Within ML-r2SCAN+rVV10 shifted to the HSE06 gap, tetragonal francium gold iodide Fr5AuI4 (I4/m) is found to have an Abbe number of 17.

Within ML-r2SCAN, orthorhombic chromium manganese gallium boride CrMnGaB2 (Amm2) is found to have an interband ε_2 at 1 eV of 27.

Fm-3m Rh(100) on Pm-3m YPt3(111) was studied in ML-r2SCAN+rVV10, where its work function of Rh minus that of YPt3 equals 0.7 eV.

orthorhombic strontium aluminum antimonide Sr3AlSb3 (Cmce) was studied in ML-r2SCAN, where its m_e* along c equals 0.5 m_e.

RbSrSO4 (P31c) was studied in ML-r2SCAN shifted to the HSE06 gap, where its optical birefringence (λ → ∞) equals 0.009.

Within ML-r2SCAN, monoclinic In1 K1 P2 S7 (C2) (at a temperature of 300 K) is found to have a median mean free path of heat carriers of 2.8 nm.

orthorhombic rubidium technetium oxide RbTc3O5 (Pna21) was studied in ML-r2SCAN, where its F_vib including zero-point energy at 600 K equals -60 meV atom⁻¹.

tetragonal intermetallic Ca2PtIn (P4/mmm) was studied in ML-r2SCAN, where its elastic stiffness constant C13 equals 41 GPa.

monoclinic Cl2 Cr1 N2 Pb1 Yb1 (Cm) was studied in ML-r2SCAN, where its cohesion energy calculated with SO coupling equals 3.9 eV per atom.

Within ML-HSE06, SrBiBTe4 (C2/m) is found to have a normal-incidence reflectivity from ε_∞ of 0.26.

Within ML-r2SCAN, TiTa3Mo (Cm) is found to have a real permittivity ε′ at 633 nm of -3.

Within ML-r2SCAN + SOC, tetragonal Cl2 Na4 O1 (I4/mmm) is found to have a valence-band spin-splitting constant of 0.000 eV Å.